ML-r2SCAN+rVV10 predicts that Cs4Bi2O5 (P21/m) has a mean electron mass of 1.47 m_e.
ML-DFT-r2SCAN predicts that HfAg4Sn3As4O20 (#1) has a mean electron mass of 0.37 m_e.
ML-r2SCAN, without spin-orbit coupling, over all directions gives Zn16PbSn7B8P32 (P-4) a mean electron mass of 0.44 m_e.
ML-r2SCAN+rVV10 predicts that C8Na26Br6O4Bi4Te (#2) has a mean electron mass of 0.61 m_e.